Within ML-r²SCAN+rVV10, a tetragonal WSi2(001)/ilmenite-type CaSnO3(0001) junction (remark: this method failed a lab check) is found to have a work of separation of 0.7 J/m². Within ML-r²SCAN+rVV10, Fm-3m AgBr(100) on Fd-3m Si(100) (remark: this method failed a lab check) is found to have a work of separation of 1.2 J/m². an orthorhombic PtO2(010)/β-SiB3(010) junction was studied in ML-r²SCAN+rVV10 (remark: this method failed a lab check), where its work of separation equals 4.8 J/m². Within ML-r²SCAN+rVV10, R3m NiS(11-20) on I4/mmm Rb2CaH4(001) (remark: this method failed a lab check) is found to have a work of separation of 0.5 J/m². a hexagonal WC(10-11)/monoclinic Gd3BiO3(20-1) junction was studied in ML-r²SCAN+rVV10 (remark: this method failed a lab check), where its work of separation equals 2.3 J/m². a palmierite-type Sr3V2O8(0001)/cubic ZrO2(111) junction was studied in ML-r²SCAN+rVV10 (remark: this method failed a lab check), where its work of separation equals 0.6 J/m². Within ML-r²SCAN+rVV10, a monoclinic AlGa3N4(010) [wurtzite (11-20)]/cubic SnTe(100) junction (remark: this method failed a lab check) is found to have a work of separation of 0.8 J/m². Within ML-r²SCAN+rVV10, a tetragonal Cr5B3(112)/trigonal La2O3(0001) junction, coincidence cell 2 (remark: this method failed a lab check) is found to have a work of separation of 2.2 J/m². P42/mnm MoO2(101) on F-43m AlAs(110) was studied in ML-r²SCAN+rVV10 (remark: this method failed a lab check), where its work of separation equals 1.2 J/m². Within ML-r²SCAN+rVV10, an orthorhombic BaZnOS(110)/monoclinic PbTi3O7(001) junction (remark: this method failed a lab check) is found to have a work of separation of 1.5 J/m². a trigonal Si3N4(10-10)/cubic Cs2TeCl6(111) junction was studied in ML-r²SCAN+rVV10 (remark: this method failed a lab check), where its work of separation equals 0.8 J/m². Within ML-r²SCAN+rVV10, an orthorhombic AgCu2PS4(110)/X1-La2SiO5(010) junction (remark: this method failed a lab check) is found to have a work of separation of 0.6 J/m². Within ML-r²SCAN+rVV10, Pm-3m ScRh3(100) on Fm-3m Ni(100) (remark: this method failed a lab check) is found to have a work of separation of 4.8 J/m². Within ML-r²SCAN+rVV10, a SiO2(100) (I-42d)/half-Heusler YPtSb(110) junction (remark: this method failed a lab check) is found to have a work of separation of 2.2 J/m². Within ML-r²SCAN+rVV10, a hexagonal GaN(10-10)/rhombohedral InGaZnO4(11-20) junction (remark: this method failed a lab check) is found to have a work of separation of 1.8 J/m². Within ML-r²SCAN+rVV10, P-3m1 MgCl2(0001) on I4/mmm Ca4As2O(001) (remark: this method failed a lab check) is found to have a work of separation of 0.2 J/m². Within ML-r²SCAN+rVV10, a trigonal Cs2PtC2(10-10)/monoclinic Hf2Te(100) junction (remark: this method failed a lab check) is found to have a work of separation of 0.3 J/m². Within ML-r²SCAN+rVV10, Pmmn TaNi3(010) on R-3c AlF3(11-20) (remark: this method failed a lab check) is found to have a work of separation of 1.0 J/m². a tetragonal NbPd3(101)/orthorhombic InS(010) junction, coincidence cell 2 was studied in ML-r²SCAN+rVV10 (remark: this method failed a lab check), where its work of separation equals 3.0 J/m². an orthorhombic CaZrO3(001)/tetragonal SnO(001) junction was studied in ML-r²SCAN+rVV10 (remark: this method failed a lab check), where its work of separation equals 0.4 J/m². a bcc W(100)/cubic LaAlO3(110) junction was studied in ML-r²SCAN+rVV10 (remark: this method failed a lab check), where its work of separation equals 2.3 J/m². Within ML-r²SCAN+rVV10, Fdd2 Au2O3(110) on P21/c Ca3WO6(001) (remark: this method failed a lab check) is found to have a work of separation of 2.1 J/m². P63/mmc YCuO2(11-20) on P63/mmc BaAgP(11-20) was studied in ML-r²SCAN+rVV10 (remark: this method failed a lab check), where its work of separation equals 1.1 J/m². P63/mmc Cr2AlC(0001) on Fm-3m KBr(100) was studied in ML-r²SCAN+rVV10 (remark: this method failed a lab check), where its work of separation equals 0.5 J/m².